Estimates for ideal, clean interfaces

* TiW(100) [bcc (100)]/Ni2In3(0001) junction: surrogate r2SCAN+rVV10 work of separation 2.97 J/m²
* GaF3(0001)/MgPdF6(0001) junction: surrogate r2SCAN+rVV10 work of separation 1.38 J/m²
* Hf(10-10)/BaMoO3(100) junction: surrogate r2SCAN+rVV10 work of separation 3.48 J/m²
* Ca3WO6(010)/KF(100) junction: surrogate r2SCAN+rVV10 work of separation 0.58 J/m²